Machine-learning estimates, not calculations

surrogate HSE06 predicts that P on Si's site next to interstitial H in alpha-quartz SiO2 (P3221) has a pairing energy (Fermi level in the middle of the gap, positive if bound) of -0.01 eV.
surrogate HSE06 gives Ti on Hf's site next to interstitial H in monoclinic HfO2 (P21/c) a pairing energy ((Ti_{Hf}–H_{i})^0 from Ti_{Hf}^- + H_{i}^+, positive if bound) of 0.57 eV.
surrogate HSE06 gives the (Fe_{Ga} + C_{O}) complex in monoclinic gallium sesquioxide a pairing energy ((C_{O}–Fe_{Ga})^3+ from C_{O}^3+ + Fe_{Ga}^0, positive if bound) of 0.77 eV.
estimated HSE06 predicts that the (Mn_{i} + N_{C}) complex in diamond (carbon) has a pairing energy (Fermi level in the middle of the gap, positive if bound) of 2.17 eV.